# ML estimates for known or invented materials

Within ML-DFT-r2SCAN, the (101) face of lead manganese oxide (PbMnO4) in I41/a (from the bulk band edges) is found to have an E_vac − E_CBM of 6.10 eV.
The (10-10) face of actinium tantalum oxide (AcTa7O19) in P321 (from the bulk band edges) was studied in ML-DFT-r2SCAN, where its E_vac − E_CBM equals 3.55 eV.